Properties predicted by machine learning for real and hypothetical materials (not calculations).

ML-r2SCAN meta-GGA run on orthorhombic B4NiPt3 [Pmn21] finished: shear modulus = 67 GPa
ML-r2SCAN meta-GGA run on orthorhombic Ag6Co22Ir11Pt21 [Pmn21] finished: shear modulus = 89 GPa
ML-r2SCAN meta-GGA run on tetragonal Al2Ba2Se5 [I-42m] finished: shear modulus = 17.1 GPa
ML-r2SCAN meta-GGA run on orthorhombic PdSb2 [Pnnm] finished: shear modulus = 36.0 GPa
ML-r2SCAN+U run on CaCo2O4 [Pmmn] finished: shear modulus = 82 GPa
ML-r2SCAN+U run on Ca2S3 [Fdd2] finished: shear modulus = 24.5 GPa
ML-r2SCAN meta-GGA run on orthorhombic MnNaO4Sc [Pbcm] finished: shear modulus = 63 GPa
ML-r2SCAN meta-GGA run on trigonal B2Ga6Ge7 [P-3m1] finished: shear modulus = 54 GPa
ML-r2SCAN meta-GGA run on Ti4Rh3Cu [Pmmm] finished: shear modulus = 51 GPa
ML-r2SCAN+rVV10 run on tetragonal Al2BaS10Si3 [P4/mcc] finished: shear modulus = 13.9 GPa
ML-r2SCAN+U run on orthorhombic Be2O2S2Ti [Imma] finished: shear modulus = 61 GPa
ML-r2SCAN+rVV10 run on orthorhombic BiCdNa [Pnma] finished: shear modulus = 14.1 GPa